Surrogate-model predictions

Task: estimate the ML-r²SCAN+rVV10 result for Fe4N(110) [Pm-3m] grown on RuO2(100) [P4_2/mnm].
Answer: ideal work of separation (W_sep) 3.9 J m⁻²